Q: What does ML-r2SCAN meta-GGA give for K<sub>2</sub>Ti<sub>6</sub>Zn<sub>4</sub>Hg<sub>6</sub>Os<sub>3</sub> (#1)?
A: The transverse wave speed c<sub>T</sub> is 1.62 km s⁻¹.

Q: What does ML-r2SCAN meta-GGA give for RuZn<sub>2</sub>Si (#194)?
A: The transverse wave speed c<sub>T</sub> is 2.85 km s⁻¹.

Q: What does ML-r²SCAN+rVV10 give for Ag<sub>2</sub>HgSiTe<sub>4</sub> (#121)?
A: The transverse wave speed c<sub>T</sub> is 1.46 km s⁻¹.

Q: What does ML-r²SCAN+U give for ZnInGa<sub>2</sub>CuF<sub>7</sub> (#2)?
A: The transverse wave speed c<sub>T</sub> is 1.63 km s⁻¹.

Q: What does ML-r2SCAN meta-GGA give for Ti<sub>4</sub>PdC<sub>2</sub> (#63)?
A: The transverse wave speed c<sub>T</sub> is 4.12 km s⁻¹.

Q: What does ML-r2SCAN meta-GGA give for HfSe (#187)?
A: The transverse wave speed c<sub>T</sub> is 2.76 km s⁻¹.

Q: What does ML-r²SCAN+U give for GdMo2(SeO4)3 (R-3c)?
A: The transverse wave speed c<sub>T</sub> is 2.51 km s⁻¹.

Q: What does ML-r2SCAN meta-GGA give for V2In2ReSi12C (P4/mmm)?
A: The transverse wave speed c<sub>T</sub> is 4.52 km s⁻¹.

Q: What does ML-r2SCAN meta-GGA give for Ni<sub>6</sub>Au<sub>5</sub>In (#71)?
A: The transverse wave speed c<sub>T</sub> is 1.86 km s⁻¹.

Task: estimate the ML-r²SCAN+rVV10 result for KAgSbTe5 (P2221).
Answer: transverse wave speed c<sub>T</sub> 1.44 km s⁻¹

Q: What does ML-r2SCAN meta-GGA give for Ir<sub>8</sub>SrCa<sub>2</sub> (#72)?
A: The transverse wave speed c<sub>T</sub> is 2.11 km s⁻¹.

Task: estimate the ML-r2SCAN meta-GGA result for Nb<sub>2</sub>O<sub>5</sub> (#15).
Answer: transverse wave speed c<sub>T</sub> 3.50 km s⁻¹

Task: estimate the ML-r2SCAN meta-GGA result for Ca<sub>2</sub>ThMn<sub>6</sub>Co<sub>14</sub>Si<sub>8</sub> (#156).
Answer: transverse wave speed c<sub>T</sub> 3.57 km s⁻¹

Task: estimate the ML-r2SCAN meta-GGA result for La<sub>2</sub>PtNb<sub>7</sub> (#99).
Answer: transverse wave speed c<sub>T</sub> 1.99 km s⁻¹

Q: What does ML-r2SCAN meta-GGA give for MgCu2-type YPt<sub>2</sub>?
A: The transverse wave speed c<sub>T</sub> is 2.38 km s⁻¹.

Task: estimate the ML-r2SCAN meta-GGA result for Ni<sub>6</sub>Zn<sub>2</sub>Ge (#123).
Answer: transverse wave speed c<sub>T</sub> 2.86 km s⁻¹